Estimated by a model fitted to DFT

{"compound": "Fm-3m Pb(100) on P2/c InNbO4(010)", "method": "estimated r2SCAN+rVV10", "remark": "this method failed a lab check: work of separation", "work of separation [J/m²]": 0.62}